Approximate values: calculated results with some random noise added.

For reference, the approximate DFT-r2SCAN E_bind for Zn_Al^-1 + Cu_i^+1 -> (Zn_Al-Cu_i)^0 (energy released on pairing) for the (Zn_Al + Cu_i) complex in corundum (Al2O3) (remark: Zn_Al–Cu_i can rearrange into a lower defect) is 0.39 eV.
Property: E_bind for Lu_Hf^-1 + Nb_Hf^0 -> (Lu_Hf-Nb_Hf)^-1 (energy released on pairing); system: the (Lu_Hf + Nb_Hf) complex in m-HfO2; approximate DFT-HSE06 value: -0.2 eV.
Question: For the (N_O + V_Al) complex in sapphire (Al2O3) (remark: N_O–v_Al can rearrange into a lower defect), what is the metastable (−1/−2) charge transition level above the VBM in approximate DFT-HSE06? Answer: 3.25 eV.
The activation barrier for 3D migration (upper bound) that approximate DFT-r2SCAN assigns to Ta hopping between interstitial positions in SnO2 (P4_2/mnm, #136, rutile, triply positive) (remark: At the lowest form or the saddle a carrier is only weakly bound, and spreads over much of the supercell) is 2.1 eV.
The change in electron Schottky barrier height obtained with approximate r2SCAN (Ansatz, on VASP's structure, force limit: 0.01) for S-doped a-Ti0.50Si0.50/Si contact sample 11 (dopant on Si site 3, layer 2, coordination: 3 Ti + 3 Si) is -0.04 eV.
Method: approximate DFT-r2SCAN; property: dopant energy difference (Si0.5Ge0.5 interior minus Ge interior); structure: Al substituting for Ge or Si at the interface between Si0.5Ge0.5 and the Ge(001) substrate (impurity sheet density 1.55×10¹⁴ cm⁻²) (remark: the alloy is an ordered stand-in); value: 0.2 eV.
The short answer is that the approximate DFT-HSE06 E_bind for neutral defects (energy released on pairing) for F on O's site next to N on O's site in cubic Y2O3 (Ia-3) is 2.9 eV.
